# Surrogate-model predictions for real and hypothetical materials (not first-principles results)

[ML-r²SCAN+rVV10] Bi2Ti6Rb6Se15S4 (C2/c): me* = 3.6 m_0